Estimates for ideal, clean interfaces

When Cr(110) on HfC(001) (rock salt structure) is calculated with ML-predicted r²SCAN+rVV10 (remark: this method has passed no lab check, and failed one on pairs that react), the work of separation W_sep is 3.19 J/m2.

We ran ML-predicted r²SCAN+rVV10 on Ce(001)/NiSi(210) (MnP type) (remark: this method has passed no lab check, and failed one on pairs that react) and found that its work of separation W_sep is 3.4 J/m2.

We ran ML-predicted r²SCAN+rVV10 on La(001)/N-terminated Ta2N(−12−11) (ε-Fe2N type) (remark: this method has passed no lab check, and failed one on pairs that react) and found that its work of separation W_sep is 2.64 J/m2.

We ran ML-predicted r²SCAN+rVV10 on Pm-3m TaIr3(111) on P21 Te2O5(001) (remark: this method failed a lab check: work of separation) and found that its work of separation W_sep is 2.03 J/m2.

When monoclinic Ba2TiO4(10-1) deposited on orthorhombic Ta3N5(001) is calculated with ML-predicted r²SCAN+rVV10, the work of separation W_sep is 1.68 J/m2.

When Pbam Ru5Si3(010) on Imma Ca3GeO(121) is calculated with ML-predicted r²SCAN+rVV10 (remark: this method failed a lab check: work of separation), the work of separation W_sep is 2.4 J/m2.

We ran ML-predicted r²SCAN+rVV10 on tetragonal FePt(001) deposited on hexagonal Tm(10-11) and found that its work of separation W_sep is 4.19 J/m2.

We ran ML-predicted r²SCAN+rVV10 on tetragonal Co2B(101) deposited on hexagonal LaGa2(10-12) and found that its work of separation W_sep is 2.77 J/m2.

When P42/mnm MnF2(100) on Fm-3m CaS(100) is calculated with ML-predicted r²SCAN+rVV10, the work of separation W_sep is 0.63 J/m2.

We ran ML-predicted r²SCAN+rVV10 on cubic ScAl3(110) deposited on orthorhombic SiB3(110) (remark: this method failed a lab check: work of separation) and found that its work of separation W_sep is 2.74 J/m2.

We ran ML-predicted r²SCAN+rVV10 on orthorhombic La3TaO7(001) deposited on orthorhombic SrTa2O6(100) and found that its work of separation W_sep is 1.35 J/m2.

When cubic ZnAl2O4(111) deposited on monoclinic TiS3(10-1) is calculated with ML-predicted r²SCAN+rVV10, the work of separation W_sep is 1.15 J/m2.